Estimated by a model fitted to DFT

| Formula | Symmetry | System | Theory | Result |
|---|---|---|---|---|
| c-Si | - | bismuth on a lattice site neighboring an interstitial vanadium atom | ML-HSE06 | binding energy (positive if they attract) (Fermi level at mid-gap) -0.15 eV |
| beta-Ga2O3 | C2/m | Ca on Ga's site next to a vacancy of O | surrogate HSE06 | binding energy (positive if they attract) (Fermi level at the host's own trapped hole's level) 0.6 eV |
| ordered Hf0.5Zr0.5O2 | Pc, no. 7 | indium–magnesium defect pair (InZr–MgZr), ordered alloy structure | ML-predicted HSE06 | binding energy (positive if they attract) (In_Zr(-1) + Mg_Zr(-2) → In_Zr–Mg_Zr(-3)) -0.22 eV |
| rutile TiO2 | - | lanthanum–copper defect pair (La_Ti–Cu_i) | ML-estimated HSE06 | binding energy (positive if they attract) (La_Ti(0) + Cu_i(+2) → La_Ti–Cu_i(+2)) 0.25 eV |
| rhombohedral LaAlO3 | R-3c, no. 167 | tin–iron defect pair (Sn_La–Fe_i) | estimated HSE06 | binding energy (positive if they attract) (Sn_La(-1) + Fe_i(+1) → Sn_La–Fe_i(0)) 0.98 eV |
| 4H-SiC | P63mc | Ge on Si's site next to interstitial Ni | surrogate HSE06 | binding energy (positive if they attract) (Ge_Si(0) + Ni_i(+1) → Ge_Si–Ni_i(+1)) 0.02 eV |
| m-HfO2 | - | fluorine–nitrogen defect pair (F_i–N_i) | ML-predicted HSE06 | binding energy (positive if they attract) (F_i(0) + N_i(+3) → F_i–N_i(+3)) 0.87 eV |
| bixbyite In2O3 | - | magnesium–sodium defect pair (Mg_In–Na_i) | ML-HSE06 | binding energy (positive if they attract) (Mg_In(0) + Na_i(+1) → Mg_In–Na_i(+1)) 0.26 eV |
| zinc-blende GaP | F-43m, no. 216 | manganese–nitrogen defect pair (Mn_Ga–N_i) | surrogate HSE06 | binding energy (positive if they attract) (Mn_Ga(-1) + N_i(-1) → Mn_Ga–N_i(-2)) -0.06 eV |
| diamond (C) | - | copper–beryllium defect pair (Cu_C–Be_i) | surrogate HSE06 | binding energy (positive if they attract) (Cu_C(-2) + Be_i(0) → Cu_C–Be_i(-2)) 3.21 eV |
| MgO | Fm-3m | F on O's site next to interstitial Cu | ML-HSE06 | binding energy (positive if they attract) (F_O(+1) + Cu_i(+1) → F_O–Cu_i(+2)) -0.3 eV |
| 2H-WSe2 | P63/mmc | C on W's site next to Cl on Se's site | ML-estimated HSE06 | binding energy (positive if they attract) (between neutral defects) 1.62 eV |
| cubic BAs | - | hydrogen–potassium defect pair (H_i–K_i) | ML-estimated HSE06 | binding energy (positive if they attract) (H_i(-1) + K_i(+1) → H_i–K_i(0)) 1.06 eV |
| InGaZnO4 | P2/m, no. 10 | beryllium–lithium defect pair (Be_Zn–Li_i), ordered alloy structure | ML-estimated HSE06 | binding energy (positive if they attract) (between neutral defects) 0.24 eV |
| α-Al2O3 | R-3c, no. 167 | chlorine–lithium defect pair (ClO–LiAl) | surrogate HSE06 | binding energy (positive if they attract) (Cl_O(+1) + Li_Al(0) → Cl_O–Li_Al(+1)) 1.72 eV |
| β-Si3N4 | - | titanium–potassium defect pair (Ti_Si–K_i) | ML-estimated HSE06 | binding energy (positive if they attract) (Ti_Si(-2) + K_i(+1) → Ti_Si–K_i(-1)) 2 eV |
| hexagonal La2O3 | - | carbon–yttrium defect pair (CLa–YLa) | ML-estimated HSE06 | binding energy (positive if they attract) (C_La(+3) + Y_La(0) → C_La–Y_La(+3)) 0.48 eV |
| monoclinic ZrO2 | P21/c, no. 14 | tantalum–manganese defect pair (Ta_Zr–Mn_i) | estimated HSE06 | binding energy (positive if they attract) (Fermi level at the conduction band's bottom) 0.38 eV |
| w-AlN | - | selenium–vacancy defect pair (SeN–VAl) | ML-estimated HSE06 | binding energy (positive if they attract) (Fermi level at mid-gap) 3.4 eV |
| alpha-quartz SiO2 | - | magnesium–oxygen defect pair (MgSi–OSi) | estimated HSE06 | binding energy (positive if they attract) (Mg_Si(0) + O_Si(0) → Mg_Si–O_Si(0)) 3.02 eV |
| tetragonal SrTiO3 | I4/mcm | F on O's site next to Fe on Ti's site | ML-predicted HSE06 | binding energy (positive if they attract) (F_O(+1) + Fe_Ti(+1) → F_O–Fe_Ti(+2)) -0.06 eV |
| zinc-blende GaAs | F-43m, no. 216 | selenium–tungsten defect pair (SeAs–WGa) | ML-estimated HSE06 | binding energy (positive if they attract) (Fermi level at the conduction band's bottom) 0.75 eV |
| 2H-MoS2 | P63/mmc | Mg on Mo's site next to Zn on Mo's site | ML-estimated HSE06 | binding energy (positive if they attract) (Mg_Mo(-1) + Zn_Mo(0) → Mg_Mo–Zn_Mo(-1)) 1.14 eV |
| zinc-blende InP | - | aluminum–lanthanum defect pair (AlIn–LaIn) | ML-predicted HSE06 | binding energy (positive if they attract) (Fermi level at the conduction band's bottom) 0.06 eV |